| compound | space group | method | birefringence Δn at 589 nm |
|---|---|---|---|
| CsNaIn2Cl8 | I4/m | ML-r2SCAN+rVV10 shifted to the HSE06 gap | 0.020 |
| Cs2LiFe3F12 | R-3m | ML-r2SCAN+U shifted to the HSE06 gap | 0.04 |
| C6H6AgSrN4 | P21/c | ML-r2SCAN+rVV10 shifted to the HSE06 gap | 0.17 |
| AgScO2 | P63/mmc | ML-r2SCAN shifted to the HSE06 gap | 0.11 |
| Rb2KNpS4 | C2/m | ML-r2SCAN shifted to the HSE06 gap | 0.6 |
| Na3Ga3SnS8 | R-3m | ML-r2SCAN shifted to the HSE06 gap | 0.20 |
| CdGaIO6 | P312 | ML-r2SCAN shifted to the HSE06 gap | 0.04 |
| NdCuO2 | P21/c | an ML model of an independent-particle absorption spectrum (r2SCAN, shifted to HSE06's gap) | 0.11 |